Estimates, from a fitted model

# ML-estimated Debye temperature θ_D [K]
Sm0.85Pr0.15 | 160
Mn3Mg2As2O2 | 320
scandium(III) bromide | 170
HoDy | 180
hexagonal Ru3HoSi2 (No. 191) | 410
cubic YSb1.8P1.2 (No. 221) | 230
cubic Cs0.8Rb0.2Br (No. 225) | 130
La3Ni2B2N2.03Li0.87 | 330
Zr0.784Ti0.336Ir0.98Sb0.9 | 290
TlAl | 130
CrSiS3 | 340
BiNi5Y | 290
ErNiS2 | 300
Ba2TeMg2As2O2 | 260
SrMn0.5Te0.5O3 | 420
Fe3GaTb3 | 260
HfLiYO4 | 460
tetragonal Ir5Cd2Lu (No. 139) | 240
Mg2Ba3Sb4 | 200
Ni4TlHo | 280
Ti2Mg3Se18 | 210
Ir3Bi2S2 | 190
OsHoSr2O6 | 410
AlP3 | 470
TmMo4Mg (F-43m) | 300
Si2SbRh | 360
Pd2BaP2 | 260
I0.058Br0.522Rh0.36Se2 | 180
SbPd3 | 210
CsBa4Bi3O12 | 290
Te0.35Mo0.65 | 230
Sn3Os | 260